Output of a DFT surrogate for materials that may not exist (not simulated directly).

ML-r2SCAN+rVV10 predicts that amorphous Pb88Mn12 oxide (remark: a learned potential made the glass) has a density of 7.75 g/cm3.
ML-r²SCAN predicts that amorphous WY (atomic ratio W:Y = 87:13) (remark: a learned potential made the glass) has a density of 15.44 g/cm3.
ML-r²SCAN predicts that amorphous FeP (atomic ratio Fe:P = 74:26) (remark: a learned potential made the glass) has a density of 6.99 g/cm3.
ML-r2SCAN+rVV10 gives amorphous Sn79In13Zn8 oxide (remark: a learned potential made the glass) a density of 6.58 g/cm3.
ML-r2SCAN+rVV10 gives amorphous GaGeSe (atomic ratio Ga:Ge:Se = 5:37:58) (remark: a learned potential made the glass) a density of 4.57 g/cm3.
ML-r2SCAN+rVV10 predicts that amorphous Si72Ti23Al5 oxide (remark: a learned potential made the glass) has a density of 2.47 g/cm3.
ML-r2SCAN+rVV10 gives amorphous Hf70La23Si7 oxynitride with 34% N (remark: a learned potential made the glass) a density of 8.47 g/cm3.
ML-r2SCAN+rVV10 gives amorphous Te25.8Bi9.1O65.2 (remark: a learned potential made the glass) a density of 6.37 g/cm3.
ML-r2SCAN+rVV10 predicts that amorphous SbS (atomic ratio Sb:S = 34:66) (remark: a learned potential made the glass) has a density of 3.83 g/cm3.
ML-r2SCAN+rVV10 predicts that amorphous Hf32Mg2O66 (remark: a learned potential made the glass) has a density of 9.31 g/cm3.
ML-r2SCAN+rVV10 predicts that amorphous AsPSe (atomic ratio As:P:Se = 31:11:58) (remark: a learned potential made the glass) has a density of 4.21 g/cm3.
ML-r2SCAN+rVV10 gives amorphous Hf91Sc9 oxynitride with 55% N (remark: a learned potential made the glass) a density of 9.68 g/cm3.
ML-r2SCAN+rVV10 gives amorphous Al25.8Ta7.7Lu3.3O63.1 (remark: a learned potential made the glass) a density of 5.24 g/cm3.
ML-r2SCAN+rVV10 predicts that Ta-Zr-Al-Lu-O glass (cation ratio Ta:Zr:Al:Lu = 40:40:14:6) (remark: a learned potential made the glass) has a density of 6.57 g/cm3.
ML-r2SCAN+rVV10 predicts that amorphous Pb57Ni43 oxide (remark: a learned potential made the glass) has a density of 7.79 g/cm3.
ML-r2SCAN+rVV10 gives amorphous InSe (atomic ratio In:Se = 26:74) (remark: a learned potential made the glass) a density of 5.11 g/cm3.
ML-r2SCAN+rVV10 gives amorphous Si97La3 oxide (remark: a learned potential made the glass) a density of 2.35 g/cm3.
ML-r2SCAN+rVV10 gives amorphous In24Ga11.2Al4.8O60 (remark: a learned potential made the glass) a density of 6.07 g/cm3.
ML-r2SCAN+rVV10 predicts that amorphous Sb58Bi42 (remark: a learned potential made the glass) has a density of 7.12 g/cm3.
ML-r2SCAN+rVV10 gives amorphous Se33Zn25C24Al18 oxide (remark: a learned potential made the glass) a density of 3.91 g/cm3.
ML-r2SCAN+rVV10 gives amorphous Ta54Ge20La15Si11 oxide (remark: a learned potential made the glass) a density of 6.29 g/cm3.
ML-r2SCAN+rVV10 predicts that amorphous ZrTeSe (atomic ratio Zr:Te:Se = 10:78:12) (remark: a learned potential made the glass) has a density of 5.50 g/cm3.
ML-r2SCAN+rVV10 gives amorphous Si49Cu26Zn25 oxynitride with 33% N (remark: a learned potential made the glass) a density of 3.79 g/cm3.
ML-r2SCAN+rVV10 gives amorphous Si23Al8.6Ta2.7O65.7 (remark: a learned potential made the glass) a density of 2.78 g/cm3.
ML-r2SCAN+rVV10 predicts that amorphous In13.5Al11.5Sn7.7Ga5.8O61.5 (remark: a learned potential made the glass) has a density of 5.65 g/cm3.
ML-r²SCAN gives amorphous Fe62Ti26Ga8Zr4 (remark: a learned potential made the glass) a density of 6.77 g/cm3.
ML-r2SCAN+rVV10 gives amorphous GeSbSeS (atomic ratio Ge:Sb:Se:S = 9:49:24:18) (remark: a learned potential made the glass) a density of 5.10 g/cm3.
ML-r2SCAN+rVV10 gives amorphous Zr17Si12.3Ti4O66.7 (remark: a learned potential made the glass) a density of 4.05 g/cm3.
ML-r2SCAN+rVV10 gives amorphous B27Y6.3Si4.3Ga1.6O60.9 (remark: a learned potential made the glass) a density of 2.82 g/cm3.
ML-r²SCAN gives amorphous Ti55W26Zr19 (remark: a learned potential made the glass) a density of 8.43 g/cm3.
ML-r2SCAN+rVV10 gives amorphous Al38Ta31Si31 oxynitride with 50% N (remark: a learned potential made the glass) a density of 5.44 g/cm3.
ML-r2SCAN+rVV10 gives amorphous Sn58Co23Zr13Zn6 oxide (remark: a learned potential made the glass) a density of 6.23 g/cm3.